Values estimated by a neural network for known or invented materials (not simulated directly):

Formula, Functional, Remark, Unrelaxed work of separation [J/m²]
a-Al2O3 with a Pd3Ti metal gate, ML-r2SCAN, a learned potential made the glass, 1.51
a-ZrO2 with an Ir3Co metal gate, ML-r2SCAN, a learned potential made the glass, 2.02
a-SiO2 with a Pt3Ca metal gate, ML-r2SCAN, a learned potential made the glass, 1.25
a-ZrO2 with a crystalline SiZr metal gate, ML-r2SCAN, a learned potential made the glass, 2.56
"a-HfO2 with a Sn3Zr metal gate, with 4.5 interfacial O atoms per nm²", ML-r2SCAN, a learned potential made the glass, 3.02
a-SiO2 with a crystalline WN metal gate, ML-r2SCAN, a learned potential made the glass, 1.08
"a-Al2O3 with a crystalline Ti3YN4 metal gate, with 4.5 interfacial O atoms per nm²", ML-r2SCAN, a learned potential made the glass, 4.06
a-HfO2 with a crystalline Zr3Ta metal gate, ML-r2SCAN, a learned potential made the glass, 3.87
a-ZrO2 with an Al3Mo metal gate, ML-r2SCAN, a learned potential made the glass, 1.90
AlOs on amorphous Al2O3, ML-r2SCAN, a learned potential made the glass, 2.03
crystalline Y on amorphous Al2O3, ML-r2SCAN, a learned potential made the glass, 4.40
"a-Al2O3 with a crystalline Zr3TiC4 metal gate, with 4.5 interfacial O atoms per nm²", ML-r2SCAN, a learned potential made the glass, 2.66
a-Al2O3 with a crystalline Mo3WC4 metal gate, ML-r2SCAN, a learned potential made the glass, 0.88
a-HfSiO4 with a crystalline Ta3AlN4 metal gate, ML-r2SCAN, a learned potential made the glass, 1.42
a-HfO2 with a Ti3Mg metal gate, ML-r2SCAN, a learned potential made the glass, 3.10
largely disordered Al3Lu on amorphous HfO2 with 7 O/nm² between them, ML-r2SCAN, a learned potential made the glass, 3.47
crystalline Si3TaN4 on amorphous ZrO2, ML-r2SCAN, a learned potential made the glass, 2.53
a-SiO2 with a Sc metal gate, ML-r2SCAN, a learned potential made the glass, 4.06
TcZr on amorphous ZrO2, ML-r2SCAN, a learned potential made the glass, 3.79
Zr3Y on amorphous HfO2, ML-r2SCAN, a learned potential made the glass, 3.60
a-Al2O3 with a crystalline Mo3WN4 metal gate, ML-r2SCAN, a learned potential made the glass, 1.68
Os3Pt on amorphous ZrO2, ML-r2SCAN, a learned potential made the glass, 2.03
a-ZrO2 with a NiCu metal gate, ML-r2SCAN, a learned potential made the glass, 1.54
"a-HfO2 with a BeTi metal gate, with 2 interfacial O atoms per nm²", ML-r2SCAN, a learned potential made the glass, 3.94
a-HfSiO4 with a crystalline TiC metal gate, ML-r2SCAN, a learned potential made the glass, 1.02
"a-ZrO2 with a La3Al metal gate, with 7 interfacial O atoms per nm²", ML-r2SCAN, a learned potential made the glass, 3.81
a-SiO2 with a W3Zr metal gate, ML-r2SCAN, a learned potential made the glass, 2.41
"a-Al2O3 with a crystalline Bi3NiC4 metal gate, with 4.5 interfacial O atoms per nm²", ML-r2SCAN, a learned potential made the glass, 1.86
a-Al2O3 with a crystalline Ru3NbN4 metal gate, ML-r2SCAN, a learned potential made the glass, 1.45
crystalline Ag3La on amorphous HfO2 with 2 O/nm² between them, ML-r2SCAN, a learned potential made the glass, 3.11
"a-Al2O3 with a crystalline Mo3Ti metal gate, with 4.5 interfacial O atoms per nm²", ML-r2SCAN, a learned potential made the glass, 2.01
a-Al2O3 with a crystalline MoWC2 metal gate, ML-r2SCAN, a learned potential made the glass, 0.96